Estimates, from a fitted model

For each compound: ML-estimated band-gap energy [eV]; ML-estimated melting point [K]; ML-estimated formation enthalpy [eV/atom]; ML-estimated indentation hardness [GPa]
C10.5Os3.5H8Br2OSe2 [Pna21], 2.28 672 -0.07 2.75
Sr3.75Ba1.25CaTe6, 3.11 1827 -1.9 1.53
PZn, 1.25 1174 -0.30 5.2
B7H3S2, 3.68 809 -0.23 4.95
NaNb<sub>3</sub>S<sub>12</sub>Se<sub>2</sub>, 1.55 927 -0.75 2.07
DyLuS<sub>3</sub>, 2.40 1833 -2.3 3.29
MoNb<sub>2</sub>O<sub>14</sub>P<sub>2</sub>Sr<sub>2</sub>, 2.73 1568 -2.8 5.6
rubidium lithium aluminum fluoride (Rb₂LiAl₃F₁₂), 11.04 1016 -3.7 2.95
CsEuGeS4, 1.83 1166 -1.4 1.94
Br<sub>2</sub>O, 2.07 321 -0.01 0.94
CuAg(PS3)2, 2.07 813 -0.30 1.58
Er<sub>5</sub>S<sub>6.8</sub>Se<sub>0.2</sub>, 2.67 1933 -2.3 3.55
Al<sub>0.53</sub>AsGa<sub>0.47</sub>, 2.05 1537 -0.52 6.1
GdFeTeO₆, 2.38 1712 -2.2 7.5
Sr3Pr2IrO8, 0.86 2007 -2.9 7.4
CrCs<sub>3</sub>F<sub>9</sub>H<sub>2</sub>O, 3.21 501 -2.4 1.11
As<sub>13</sub>Be<sub>12</sub>Na<sub>3</sub>Zn<sub>6</sub>, 1.33 1460 -0.34 5.2
PbS<sub>6</sub>Sb<sub>3</sub>Te<sub>3</sub>Tl<sub>3</sub>, 0.94 770 -0.32 0.54
Se<sub>2</sub>Sn<sub>2</sub>Te<sub>3</sub>Y<sub>2</sub>, 0.59 1384 -1.1 1.54
Ba<sub>0.92</sub>Pb<sub>0.08</sub>O, 3.59 1870 -2.7 3.71
BaTeS3, 2.22 1001 -1.1 1.45
C<sub>3</sub>Na<sub>5</sub>N<sub>3</sub>O<sub>3.4</sub>S<sub>0.6</sub>, 4.50 856 -1.2 1.55
HgSe<sub>4</sub>SnSr, 2.06 1084 -0.9 1.58
Mg3Nb2NiO9 [P-3c1], 3.49 2012 -2.8 10.3
Ba0.96Ca0.04F2, 10.44 1542 -4.2 1.31
Ge<sub>2</sub>SbTe<sub>5</sub>Y, 0.44 1005 -0.56 1.28
Cd<sub>6</sub>Ce<sub>2</sub>S<sub>17</sub>Si<sub>4</sub>, 2.53 1352 -1.1 2.81
CdAs0.1P0.9Se3, 2.26 970 -0.38 1.65
B<sub>50</sub>Cd<sub>3</sub>N<sub>8</sub>, 2.24 2108 -0.27 28.9
Ag<sub>2</sub>Hg<sub>3</sub>Pb<sub>2</sub>S<sub>8</sub> [Aea2], 1.53 854 -0.25 0.95
Cd<sub>0.75</sub>Hg<sub>0.25</sub>Se, 0.94 1338 -0.60 0.78
Pr<sub>2</sub>RbS<sub>4</sub>Tl [Cmcm], 2.43 1491 -1.9 1.90